ML-r²SCAN predicts that VMn3Cr2 (P4/mmm, #123) has a stiffness matrix element C13 of 44 GPa.

ML-r²SCAN gives Ti3GaC2 MAX phase a stiffness matrix element C13 of 79 GPa.

ML-r²SCAN gives CaRhZn2 (Cmcm, #63) a stiffness matrix element C13 of 51 GPa.

ML-r²SCAN predicts that Ba2Mg7Al3Ga5 (P-3m1, #164) has a stiffness matrix element C13 of 21 GPa.

ML-r²SCAN predicts that BaScSi (P4/nmm, #129) has a stiffness matrix element C13 of 21 GPa.

ML-r²SCAN gives Ni3Sb2 (Ibam, #72) a stiffness matrix element C13 of 91 GPa.

ML-r²SCAN predicts that Mn4PtAl5 (P4/mmm, #123) has a stiffness matrix element C13 of 86 GPa.

ML-r²SCAN predicts that FeGa2Sn (P4/mmm, #123) has a stiffness matrix element C13 of 49 GPa.

ML-r2SCAN+rVV10 gives La4BiSiS2 (P4mm, #99) a stiffness matrix element C13 of 33 GPa.

ML-r²SCAN predicts that Y5Si3GePd5Au (P-4m2, #115) has a stiffness matrix element C13 of 94 GPa.

ML-r²SCAN gives YMg2Ni9 (R-3m) a stiffness matrix element C13 of 87 GPa.

ML-r²SCAN predicts that LaNi2Zn2 (I4/mmm, #139) has a stiffness matrix element C13 of 89 GPa.

ML-r2SCAN+U gives YFeWO6 (Pc, #7) a stiffness matrix element C13 of 132 GPa.

ML-r²SCAN gives PbTi2S5 (Pmmn, #59) a stiffness matrix element C13 of 20 GPa.

ML-r²SCAN gives CsBGa4O8 (Cmcm, #63) a stiffness matrix element C13 of 60 GPa.

ML-r²SCAN predicts that CuAu2TaS4 (P-42m, #111) has a stiffness matrix element C13 of 24 GPa.

ML-r²SCAN gives Sr3Zn4In2 (C2/m, #12) a stiffness matrix element C13 of 22 GPa.

ML-r²SCAN predicts that Ba2In3Cd (Cm, #8) has a stiffness matrix element C13 of 17 GPa.

ML-r²SCAN predicts that Hf9Ti8ZnC12 (P-62m, #189) has a stiffness matrix element C13 of 81 GPa.

ML-r²SCAN gives La6AgZn (I4/mmm, #139) a stiffness matrix element C13 of 24 GPa.

ML-r²SCAN predicts that K3GeBMo2Ir6 (Amm2, #38) has a stiffness matrix element C13 of 46 GPa.

ML-r²SCAN predicts that La3Sc8P10Pd4 (P4mm, #99) has a stiffness matrix element C13 of 61 GPa.

ML-r²SCAN predicts that Ba3ZnSn3 (C2/m, #12) has a stiffness matrix element C13 of 16 GPa.

ML-r²SCAN gives Ti4CrAl3 (P4/mmm, #123) a stiffness matrix element C13 of 106 GPa.